Surrogate-model predictions

a tetragonal CrO₂ (110)/orthorhombic PtO₂ (010) stack was studied in estimated r2SCAN+rVV10 (remark: this method failed a lab check: work of separation), where its work of separation equals 0.93 J/m².
Within estimated r2SCAN+rVV10, La(111) on LaB6(111) (calcium hexaboride structure) (remark: this method has passed no lab check, and failed one on pairs that react) is found to have a work of separation of 1.92 J/m².
Tl (0001) on RhSi (110) (FeSi structure) was studied in estimated r2SCAN+rVV10 (remark: this method has passed no lab check, and failed one on pairs that react), where its work of separation equals 1.39 J/m².
an orthorhombic Sr₂PdO₃ (001)/anosovite-type Ta₃N₅ (001) stack was studied in estimated r2SCAN+rVV10, where its work of separation equals 1.4 J/m².
Within estimated r2SCAN+rVV10, a tetragonal Cu₂HgGeS₄ (001)/cubic NaCl (100) stack is found to have a work of separation of 0.36 J/m².
Within estimated r2SCAN+rVV10, a hexagonal Ti (101̄1)/cubic TaIr₃ (110) stack is found to have a work of separation of 6.28 J/m².
Within estimated r2SCAN+rVV10, Sc (0001) on MoN (101̄1) (δ-MoN structure) (remark: this method has passed no lab check, and failed one on pairs that react) is found to have a work of separation of 4.11 J/m².
Ga (010) on RuB₂ (210) (ruthenium diboride structure) was studied in estimated r2SCAN+rVV10 (remark: this method has passed no lab check, and failed one on pairs that react), where its work of separation equals 2.4 J/m².
a monoclinic MgWO₄ (010)/CaFe2O4-type SrY₂O₄ (001) stack was studied in estimated r2SCAN+rVV10, where its work of separation equals 1.23 J/m².
a rhombohedral Ti₅Al₂C₃ (0001)/cubic LaMg₂ (111) stack was studied in estimated r2SCAN+rVV10, where its work of separation equals 2.73 J/m².
Within estimated r2SCAN+rVV10, a CsCl-type VTc (110)/C-type Gd₂O₃ (110) stack (remark: this method failed a lab check: work of separation) is found to have a work of separation of 2.17 J/m².
P63/m Nb3Se4(10-10) on R-3m Pt3Te4(0001) was studied in estimated r2SCAN+rVV10, where its work of separation equals 0.97 J/m².